ML estimates for possibly hypothetical materials.

Calculations on I4/mmm TiAl3(001) on P-4m2 InGaAs2(100) [zincblende (110)] with ML-r²SCAN+rVV10 with HSE06 band edges (remark: this method failed a lab check) yield a hole barrier of 0.56 eV.